Estimates, from a fitted model

Columns: ML-estimated Debye temperature [K]; ML-estimated enthalpy of formation from the elements [eV atom⁻¹]
Co0.37Mn0.63 430, -0.16
tetragonal Sr2CuTe0.55W0.45S6 (I4/m, tetragonal) 250, -1.1
Tm12Fe2.26Pb2.74 200, -0.38
tetragonal B2 C1 Ho1 Rh2 (I4/mmm, tetragonal) 350, -0.61
Ca1 Cu2 Sb2 230, -0.47
Yb0.9Nd0.1H3O3 410, -2.1
Mo0.94Si0.06Pd 380, -0.14
In1 Ni1 Zr1 330, -0.55
PrRhSi 230, -1.0
Ni2 Sn1 310, -0.23
P0.9Sc0.1Al3 470, -0.29
cubic Ag1 Sb2 (Fd-3m, cubic) 180, 0.01
Mo3Pt2Si3 360, -0.51
PrGe1.16Os1.84C 290, -0.40
C3 Mg2 Ta5 380, -0.53
DyGa2Rh2 (P4/nmm) 240, -0.8